Predictions of a model fitted to DFT for real and hypothetical materials.

compound & symmetry & theory & interband ε2 (1.5 eV) \\
\hline
IrPtGa2 & P4/mmm & ML-DFT-r2SCAN & 14.2 \\
orthorhombic intermetallic MoRhAg$_2$ & Cmcm & ML-DFT-r2SCAN & 37.6 \\
cubic lanthanum magnesium antimonide La$_2$Mg$_5$Sb$_4$ & Fm-3m & ML-r2SCAN+rVV10 & 7.0 \\
tetragonal barium copper tin arsenide BaCu$_4$SnAs$_2$ & P4/mmm & ML-DFT-r2SCAN & 14.7 \\
tetragonal intermetallic Sc$_4$AuZn$_3$ & P4/mmm & ML-DFT-r2SCAN & 17.6 \\
monoclinic La$_6$Te$_2$S & C2/m & ML-DFT-r2SCAN & 19.0 \\
triclinic Zr$_{17}$Si$_3$Pd$_3$ & P-1 & ML-DFT-r2SCAN & 31.1 \\
tetragonal intermetallic Ga$_3$Ni$_4$Ag$_2$Bi$_3$ & P4/mmm & ML-DFT-r2SCAN & 27.9 \\